Properties predicted by machine learning for known or invented materials:

WZnBe6N6 (space group P2_1/c)
functional: ML-r2SCAN meta-GGA
CBM effective mass: 0.95 m_e

Y4ZrSiNi2O12 (space group Pna21)
functional: ML-r²SCAN+U
CBM effective mass: 10.9 m_e